formula; space group; case; theory; formation energy of a pair of neighbouring anti-site defects [eV]
Ga4GeS7; Pc; Ga–S exchange defect, charge: 0; ML-r2SCAN meta-GGA; 4.08